# Predictions of a model fitted to DFT (not first-principles results)

ML-r²SCAN gives Fe2Ni in I4/mmm, No. 139 a plasma frequency of 6.97 eV.

ML-r2SCAN with HSE06 band edges predicts that a Ta substitutional on Sn in Zn2SnSiAs4 in I-4, No. 82 (remark: further charges may be stable) has a transition level above valence band (0/-1) of 1.08 eV.